Please note that all values here are machine-learned estimates of the indicated method's results, not actual calculations or measurements. Some random noise has been added.

With ML-DFT-HSE06, the total binding energy (energy released on assembling the neutral cluster from isolated neutral defects) for the N2V cluster in diamond cubic elemental silicon is 5.4 eV.
The predicted complex binding energy (energy cost of separating the pair) for neutral defects for the Al_{i}-Pd_{Ge} associate in zincblende Si0.5Ge0.5 (an ordered alloy), using ML-DFT-HSE06, is 2.33 eV.
Our ML-DFT-HSE06 estimate of the binding energy (separated minus paired, all defects neutral) for a single oxygen atom replacing Mo adjacent to an added cobalt atom on top of the layer in MoTe2 monolayer is about 1.7 eV.
Evaluating the pair binding energy (neutral pair from neutral constituents, positive means attraction) for a vacancy of C next to F on C's site in C (Fd-3m) with ML-DFT-HSE06 gives 6.06 eV.
We consider carbon at a site normally held by Si where Ta2B meets Si (001) (remark: an idealized interface), for which the ML-DFT-r2SCAN segregation energy (negative when the best interface site is more stable than a site inside the semiconductor) is -0.4 eV.
ML-DFT-HSE06 predicts the E$_{b}$ (energy released on pairing) for neutral defects for a complex of Cu replacing Sn and P replacing Sn in tetragonal SnO to be about 0.8 eV.
With exchange and correlation described by ML-r²SCAN+rVV10, the relaxed separation energy per unit area for Ag (111)/Pd2Si (10-11) with 0.50 ML of manganese between film and substrate (remark: this method has passed no lab check, and failed one on pairs that react) is 2.3 J/m2.
The segregation energy (dopant energy at the best interface site minus that inside the semiconductor) that ML-DFT-r2SCAN assigns to one niobium atom in an interstitial position at the interface that SiGe (001) forms with Os (hcp) (remark: an idealized interface) is -2.6 eV.
The ML-DFT-HSE06 number for the association energy (positive means attraction) for neutral pair from neutral constituents of Hf on Si's site next to Re on Si's site in diamond cubic Si (Fd-3m) is 1.6 eV.
In the case of the O(i)–Na(i) complex in germanium, the pairing energy for neutral pair from neutral constituents (isolated defects minus complex) from ML-DFT-HSE06 is about 1.1 eV.
The ML-DFT-r2SCAN number for the relaxed separation energy per unit area of SrMoO3 (110) coated with Pd (001), with 6.8 oxygen atoms per square nanometre at the boundary (remark: not checked against measurements) is 0.5 J/m2.
